## intermetallic Ce$_2$Pt$_2$Cd [P4/mbm, #127]
ML-DFT (r2SCAN) results
inverse volume compressibility: 88 GPa

## Ta$_3$Bi$_2$Sb$_3$O$_{18}$ [R-3m, #166]
ML-r2SCAN with spin–orbit coupling results
valence-band spin-splitting energy: 0.00 meV

## Fe$_6$PtF$_{12}$ (iron platinum fluoride) [R-3, #148]
ML-DFT (r2SCAN) results
elastic stiffness constant C$_{44}$: 28.2 GPa

## Mg$_2$Cd$_2$IrOF$_{11}$ [Fd-3m, #227]
ML-r2SCAN+rVV10 shifted to the HSE06 gap results
optical birefringence at 589 nm: 0.056

## Y4GaTe2Se [P2/m]
ML-r2SCAN+rVV10 results
Young's modulus (Y): 99 GPa

## YCuSeO [P2$_1$/c, #14], Cu vacancy defect
ML-r2SCAN with HSE06 band edges results
remark: further charges may be stable
trap depth E$_c$ − E$_t$ (0/-): 2.26 eV

## intermetallic Ba$_2$Sc$_2$Mg$_3$ [R-3m, #166]
ML-DFT (r2SCAN) results
imaginary part of the interband dielectric function at 3 eV: 7.30

## IrSb$_3$(PO$_4$)$_6$ [R3, #146]
ML-r2SCAN+U results
estimated volume deformation potential of the minimum direct band gap: -2.63 eV

## Ca2Se3 [P-1]
ML-r2SCAN+rVV10 results
estimated min. direct gap (incl. SOC): 1.56 eV

## TiFe$_6$Si$_2$O$_{12}$ [P-6m2, #187]
ML-DFT (r2SCAN) results
magnetic polarization J: 0.004 T

## Ru$_4$C$_2$F [R-3m, #166]
ML-DFT (r2SCAN) results
total DOS at the Fermi energy: 0.434 per eV per atom

## RuIn6 [Pm-3]
ML-DFT (r2SCAN) results
Fermi-level spin polarization magnitude: 3.2 %